ML estimates for materials that may not exist (not simulated directly):

[ML-r2SCAN+rVV10] C6H13HgVO2Se (space group P21): predicted band gap with spin-orbit coupling = 2.5 eV
[ML-r2SCAN meta-GGA] MgRh4In3 (space group I4/mmm): predicted band gap with spin-orbit coupling = 0.0 eV